* orthorhombic Al3Ga13Rh3W4 (No. 20): ML-r2SCAN meta-GGA ε_2 at 2 eV excluding the intraband (Drude) term 21.7
* tetragonal Pd2Ni3AuSi4 (No. 115): ML-r2SCAN meta-GGA ε_2 at 2 eV excluding the intraband (Drude) term 18.6